These calculated values have been blurred a little, so none is exact

At the approximate HSE06 level, Sn on Hf's site next to Sn on Hf's site in monoclinic HfO2 (P21/c) shows a trap level Et − Ev (0/-2) of 3.84 eV.

According to approximate HSE06, the (Be_Si + S_C) complex in 4H-silicon carbide has an E_bind ((Be_Si-S_C)[0] from Be_Si[-2] + S_C[+2], energy cost of separating the pair) of 3.38 eV.

At the approximate HSE06 level, C on O's site next to Ga on Zr's site in monoclinic ZrO2 (P21/c) shows an E_bind ((C_O-Ga_Zr)[+1] from C_O[+2] + Ga_Zr[-1], energy cost of separating the pair) of 2.37 eV.

According to approximate HSE06, the (Ca_Al + Li_Al) complex in AlN (aluminum nitride) (remark: the host may rearrange around Ca_Al–Li_Al(+2)) has an E_bind ((Ca_Al-Li_Al)[+2] from Ca_Al[+1] + Li_Al[+1], energy cost of separating the pair) of 0.62 eV.

At the approximate HSE06 level, the (C_Al + Hf_Al) complex in alpha-aluminum oxide (R-3c, No. 167) (remark: C_Al–Hf_Al(-2) has rearranged away from the named sites; C_Al–Hf_Al(-3) has rearranged away from the named sites; the host may rearrange around C_Al–Hf_Al(-3)) shows a trap level Et − Ev (-2/-3) of 6.27 eV.

At the approximate HSE06 level, the (B_Si + Cu_i) complex in quartz (silicon dioxide) (P3221, No. 154) shows an E_bind ((B_Si-Cu_i)[+1] from B_Si[0] + Cu_i[+1], energy cost of separating the pair) of 2.19 eV.